Estimates for ideal, clean interfaces

Q: What does ML-estimated r2SCAN+rVV10 give for PdCu3(110)/antimony triiodide (01-12) (remark: this method failed a lab check: work of separation)?
A: The interface separation energy is 1.47 J/m^2.

Task: estimate the ML-estimated r2SCAN+rVV10 result for cubic lanthanum(111)/calcium bromide (010) (remark: this method failed a lab check: work of separation).
Answer: interface separation energy 0.55 J/m^2

Task: estimate the ML-estimated r2SCAN+rVV10 result for Fm-3m VN(100) on P63/mmc MnSb(10-10).
Answer: interface separation energy 0.85 J/m^2

Task: estimate the ML-estimated r2SCAN+rVV10 result for V2B3(010)/Mo3Al2C(100).
Answer: interface separation energy 5.57 J/m^2